These calculated values have been blurred a little, so none is exact

Formula; Case; Method; Complex binding energy, Al_Hf(-1) + Ta_Hf(0) → Al_Hf–Ta_Hf(-1) [eV]
monoclinic HfO2; nearest-neighbour configuration of Al substituting for Hf and Ta substituting for Hf; approximate HSE06; 0.26